Machine-learning estimates, not calculations

surrogate r²SCAN+rVV10 run on R-3m KErTe2(10-14) grown on P63mc BeO(11-20) finished: work of separation = 0.47 J/m2
surrogate r²SCAN+rVV10 run on P63/mmc Cd(0001) grown on Pbcn W2C(010) finished: work of separation = 2.32 J/m2
surrogate r²SCAN+rVV10 run on Cmcm ScSi(010) grown on P-3m1 CaMg2N2(0001) (remark: this method failed a lab check: work of separation) finished: work of separation = 1.15 J/m2
surrogate r²SCAN+rVV10 run on Cmcm Fe3Al2Si4(010) on Pm-3m YZn(110) finished: work of separation = 3.15 J/m2